A fitted model's guesses for known or invented materials (not calculations):

formula	space group	case	method	remark	result
As<sub>2</sub>O<sub>3</sub>	P2<sub>1</sub>, monoclinic	hydrogen interstitial	an ML model of the study of a defect (r²SCAN+rVV10, against HSE06's band edges, with one trapped carrier's self-interaction removed)	further charges may be stable	mid-gap defect formation energy in the most favourable chemical-potential limit 1.4 eV
Mg<sub>3</sub>La/GaN(000-1) metal-semiconductor junction	-	-	ML-r²SCAN with HSE06 band edges	this method failed a lab check	Schottky barrier Φ<sub>n</sub> 0.3 eV
TiO2	I41/amd	Nb on Ti's site, in the growth that favours it most	ML-r²SCAN with HSE06 band edges	further charges may be stable	defect formation energy E^f for a mid-gap Fermi level -1.0 eV
Pt(111)/HfC(110) interface	-	-	ML-r²SCAN+rVV10	this method failed a lab check	work of separation 5.0 J/m²
Ta<sub>3</sub>CsO<sub>8</sub>	C2/c, monoclinic	-	ML-evGW0	-	estimated bandgap 5.9 eV
W<sub>3</sub>La<sub>2</sub>Si<sub>4</sub> (100) surface	P2<sub>1</sub>/c, monoclinic	-	ML-r²SCAN	-	electron work function 3.6 eV
Ru<sub>4</sub>Cu<sub>2</sub>Mn<sub>3</sub>Ti<sub>9</sub>	P-6, hexagonal	-	ML-r²SCAN	-	unscreened plasma frequency 2.7 eV
Pmmn Cu3Al(100) on P63/mcm Zr5Si3(10-10)	-	-	ML-r²SCAN+rVV10	this method failed a lab check	work of separation 3.5 J/m²
CdP2O6	P-31m	at 300 K	ML-r²SCAN	-	isotopically pure lattice thermal conductivity 15 W/(m K)
C<sub>3</sub>H<sub>7</sub>SrO	P-1, triclinic	-	ML-HSE	-	estimated bandgap 5.8 eV
KAuBiBr	P-3m1	-	ML-GGA-PBEsol	-	bulk modulus 24 GPa
amorphous Ge–Sb–Te–Se (39 at.% Ge, 16 at.% Sb, 30 at.% Te and 15 at.% Se)	-	-	an ML model of a learned potential	-	density 5.3 g cm⁻³
amorphous Si56Al44 oxide	-	-	ML-r²SCAN	a learned potential made the glass	estimated band gap E<sub>g</sub> including band-tail states 4.6 eV
InGaP (37.5% In)/InAlP (75% In) heterojunction grown on AlAs(001)	-	-	ML-HSE06 + SOC	this method failed a lab check	barrier height for holes going from In<sub>0.375</sub>Ga<sub>0.625</sub>P to In<sub>0.75</sub>Al<sub>0.25</sub>P 0.1 eV
ordered Ba<sub>0.5</sub>Sr<sub>4.5</sub>YAu<sub>6</sub>	Im-3m, cubic	-	ML-r²SCAN	-	unscreened plasma frequency 4.7 eV
W<sub>2</sub>VNb	Immm, orthorhombic	V–W exchange defect, charge: 0	ML-r²SCAN	-	formation energy of a pair of neighbouring anti-site defects -0.2 eV